Properties predicted by machine learning for possibly hypothetical materials (not calculations)

Within ML-r²SCAN, the neutral Mg vacancy in CuMg15S16 (space group I4/mmm, No. 139) (Mg-rich growth conditions) is found to have a formation energy of 4.77 eV.